Machine-learning estimates, not calculations

ML-predicted HSE06 hybrid DFT gives Ga on Hf's site next to Ge on Hf's site in HfSiO4 (I41/amd) a binding energy (positive if they attract) (between neutral defects) of 0.28 eV.

ML-predicted HSE06 hybrid DFT predicts that Si_{O}-Liᵢ in wurtzite BeO has a binding energy (positive if they attract) (Si_O(-2) + Li_i(-1) → Si_O–Li_i(-3)) of 0.42 eV.